Surrogate-model predictions

crystal	functional	remark	ideal work of separation [J/m²]
hexagonal Co(0001)/hexagonal InN(0001)B	surrogate r2SCAN+rVV10	this method failed a lab check: work of separation	3.21